Li3CuV4O12 (space group #5); ML-r2SCAN+rVV10; electron effective mass 5.0 electron masses
Fr3CsBSbBr12 (space group #123); ML-r2SCAN+U+rVV10; electron effective mass 0.77 electron masses
BaLaO2Br (space group #11); ML-r²SCAN; electron effective mass 0.58 electron masses
Mg3Nb2O8 (space group #64); ML-r²SCAN; electron effective mass 4.1 electron masses